A fitted model's guesses for possibly hypothetical materials (not first-principles results).

[ML-r²SCAN+rVV10] amorphous Sb44Ge11Te45 (remark: a learned potential made the glass): density = 5.87 g/cc
[ML-r2SCAN meta-GGA] TaTi4InGaC3 [R3m], (10-14) surface: surface energy = 2.18 J/m^2
[ML-r²SCAN+rVV10 with HSE06 band edges] Cu2CdGeTe2Se2 [#5], F atom occupying a Se lattice site (FSe), in the growth limit that most favours this defect (remark: further charges may be stable): formation energy ΔEf with the Fermi level at the center of the bandgap = 1.49 eV
[ML-HSE06 hybrid DFT] KMgCd3InO6 [#43]: estimated band gap Eg = 2.13 eV
[ML-r²SCAN+U+rVV10] Ca5Mg4V6O24 [#98]: bulk modulus B0 = 111 GPa
[ML-r²SCAN+U] FeMnTeO6 [#149] (remark: without LO-TO splitting): maximum zone-center phonon frequency (no LO-TO splitting) = 716 cm-1
[ML-r2SCAN meta-GGA] a-Si0.44Mg0.41Sr0.15O1.44 (remark: a learned potential made the glass): formation energy E_f = -3.02 eV/atom
[ML-r2SCAN meta-GGA] Y2GeO5 [Cmc21], at 300 K: lattice contribution to thermal conductivity in the isotopically pure limit = 4.7 W/mK
[ML-r2SCAN meta-GGA] La in hcp Co at 700 K: grain-boundary segregation free energy ΔG_seg = -1.80 eV
[ML-HSE06 + spin-orbit coupling] Ga0.375Al0.625P/Ge0.875Si0.125 interface on Si(110) (remark: this method failed a lab check): CBM of Si0.125Ge0.875 relative to Al0.625Ga0.375P = -0.03 eV
[an ML model of a learned potential] a-Si0.84Sc0.16OxNy (N/(N+O) = 0.11): density = 2.49 g/cc
[ML-r2SCAN meta-GGA] BaMgP2O7 (barium magnesium diphosphate) [#15], 300 K: lattice contribution to thermal conductivity in the isotopically pure limit = 1.91 W/mK
[ML-r²SCAN+rVV10 with HSE06 band edges] ZnCd2Ge6Te9 [#115], antisite Cd on the Te sublattice (CdTe) (remark: further charges may be stable): (0/-1) CTL above the VBM = 0.61 eV
[ML-GW (G₀W₀@r²SCAN)] ThTi3Zr4TeO23 [#6]: estimated band gap Eg = 4.10 eV
[ML-r²SCAN with HSE06 band edges] Sr2BeAl3InSiO11 [#2], O monovacancy (VO), in the growth limit that most favours this defect (remark: further charges may be stable): formation energy ΔEf with the Fermi level at the center of the bandgap = 2.00 eV
[ML-r²SCAN+rVV10] CuSe2(010)/Sb2S3(100) (remark: this method failed a lab check): work of separation = 0.26 J/m^2
[an ML model of a learned potential] a-Ga28Sb14Se9Si17Te32: density = 4.87 g/cc
[ML-HSE06 + spin-orbit coupling] In0.5625Al0.1875Ga0.25As0.625P0.375/GaAs interface on InP(110) (remark: this method failed a lab check): VBM of In0.5625Al0.1875Ga0.25As0.625P0.375 relative to GaAs = -0.35 eV
[ML-HSE06 hybrid DFT] AgMg2GaTe4 [#121], antisite Ag on the Mg sublattice (AgMg) (remark: further charges may be stable): (0/-1) CTL above the VBM = 0.35 eV
[an ML model of a dielectric-dependent hybrid + spin-orbit coupling] β-Al0.25In0.25Ga1.5O3/β-In0.5Al0.5GaO3 interface on β-Al0.25Ga1.75O3(−201) (remark: this method failed a lab check): CBM of β-Al0.5In0.5GaO3 relative to β-Al0.25In0.25Ga1.5O3 = -0.03 eV
[ML-r²SCAN+rVV10 with HSE06 band edges] Hf(0001)/hexagonal CdS(10-10) interface (remark: this method failed a lab check): Schottky barrier to the conduction band = 0.08 eV
[ML-r2SCAN meta-GGA] Re in the Cu matrix (T = 850 K): grain-boundary segregation free energy ΔG_seg = -0.26 eV
[ML-r²SCAN+rVV10] a-Zr0.64Ta0.32Si0.04O2.16 (remark: a learned potential made the glass): ΔEf = -3.42 eV/atom
[ML-r²SCAN+rVV10 with HSE06 band edges] BiOI(001)/Ba4Ta2O9(10-12) junction: VBM of BiOI relative to Ba4Ta2O9 = -0.88 eV